Approximate values from a learned model for real and hypothetical materials (not simulated directly)

Calculations on the (310) surface of Co2UO6 (space group P42/mnm) (from the bulk band edges) with ML-HSE yield an ionization potential of 7.75 eV.
Calculations on the (012) surface of C4H10BN3 (space group P21/c) (from the bulk band edges) with ML-r2SCAN+rVV10 yield an ionization potential of 6.07 eV.
Calculations on a Cl18 K1 Mn3 Rb2 Ti3(001) slab (space group C2/c) (from the bulk band edges) with ML-r2SCAN+U yield an ionization potential of 5.40 eV.
Calculations on the (01$\bar{1}$) surface plane of K$_{2}$RaMn$_{2}$S$_{5}$O$_{8}$ (space group #2) (from the bulk band edges) with ML-HSE yield an ionization potential of 5.17 eV.